Neural-network predictions for real and hypothetical materials (not first-principles results)

With ML-HSE06 hybrid DFT, we obtain for Li5TaMo5Se8 [P1] an electronic dielectric constant of 10.
Calculations on Sr3ScTiW3O15 [#2] with ML-HSE06 hybrid DFT yield an electronic dielectric constant of 4.3.
Calculations on GeO2H [Pnma] with ML-r2SCAN and r2SCAN+rVV10 yield an electronic dielectric constant of 3.3.
Calculations on NbVMoO8 [R-3m] with ML-r2SCAN+U yield an electronic dielectric constant of 5.4.
With ML-r2SCAN meta-GGA, we obtain for CaSr(SnO3)2 [C2/c] an electronic dielectric constant of 3.3.
With ML-HSE06 hybrid DFT, we obtain for Dy2HgS4 [#227] an electronic dielectric constant of 6.2.
With ML-HSE06 hybrid DFT, we obtain for SrHfN2 [#166] an electronic dielectric constant of 7.6.
With ML-r2SCAN meta-GGA, we obtain for Bi2Cd4O9 [#165] an electronic dielectric permittivity ε_el (r2SCAN meta-GGA) of 6.2.
With ML-HSE06 hybrid DFT, we obtain for IrI3 [#167] an electronic dielectric constant of 7.2.
Calculations on MnH2 [#60] with ML-r2SCAN meta-GGA yield an electronic dielectric permittivity ε_el (r2SCAN meta-GGA) of 9.
Calculations on CaScSi4N7 [#186] with ML-r2SCAN meta-GGA yield an electronic dielectric constant of 4.9.
Calculations on YFeSc2O6 [#2] with ML-r2SCAN+U and HSE06 yield an electronic dielectric constant of 4.3.
With ML-r2SCAN and r2SCAN+rVV10, we obtain for KZnAlAs2 [P3m1] an electronic dielectric constant of 8.
With ML-r2SCAN meta-GGA, we obtain for Ba6Hf5GeO18 [#12] an electronic dielectric constant of 4.3.
Calculations on ThAl4C4 [P-3m1] with ML-r2SCANh yield an electronic dielectric constant of 9.
Calculations on Ba2(C2O4)S2 [C2/m] with ML-r2SCAN meta-GGA yield an electronic dielectric constant of 3.1.
Calculations on CsAg2PSe3S [#40] with ML-r2SCAN meta-GGA yield an electronic dielectric constant of 5.5.
Calculations on K2LaInCu2S4 [#160] with ML-HSE06 hybrid DFT yield an electronic dielectric constant of 5.5.
Calculations on SrCeO3 [#62] with ML-HSE06 hybrid DFT yield an electronic dielectric constant of 4.2.
Calculations on Ba3Hf2SO9 [#12] with ML-HSE06 hybrid DFT yield an electronic dielectric constant of 4.2.
With ML-r2SCAN meta-GGA, we obtain for Tl2InGa7Te14Au8 [P21] an electronic dielectric permittivity ε_el (r2SCAN meta-GGA) of 11.
With ML-HSE06 hybrid DFT, we obtain for MgZnCd4Se6 [#159] an electronic dielectric constant of 5.6.
Calculations on Mg3IrO6 [R3] with ML-r2SCAN meta-GGA yield an electronic dielectric constant of 6.4.
With ML-HSE06 hybrid DFT, we obtain for MnAs2O4 [#5] an electronic dielectric constant of 3.3.
With ML-r2SCAN and HSE06, we obtain for TmAG (Tm3Al5O12) an electronic dielectric constant of 3.3.
With ML-HSE06 hybrid DFT, we obtain for LiLuTi2O6 [R3] an electronic dielectric constant of 4.5.
With ML-HSE06 hybrid DFT, we obtain for MgSc2S4 [#62] an electronic dielectric constant of 5.7.
With ML-r2SCAN meta-GGA, we obtain for In3Bi7S3O12F12 [#2] an electronic dielectric constant of 3.8.
With ML-HSE06 hybrid DFT, we obtain for Te2WO7 [#31] an electronic dielectric constant of 4.1.
Calculations on Sr2YBiSe5 [#2] with ML-r2SCAN and r2SCAN+rVV10 yield an electronic dielectric constant of 7.2.
With ML-r2SCANh, we obtain for PbSb12O20 [#197] an electronic dielectric constant of 5.2.
With ML-r2SCAN and HSE06, we obtain for FeInF6 [#148] an electronic dielectric constant of 2.3.